Machine-learning estimates, not calculations

{"formula": "Si", "sg": "Fd-3m", "case": "As migration by the interstitial mechanism, diamond-cubic, charge +3", "xc": "surrogate r²SCAN", "migration barrier [eV]": 1.39}
{"formula": "TiO2 (titania)", "sg": "I41/amd", "case": "hafnium hopping between interstitial positions, anatase, +2 charge state", "xc": "ML-predicted r²SCAN", "migration barrier [eV]": 1.73}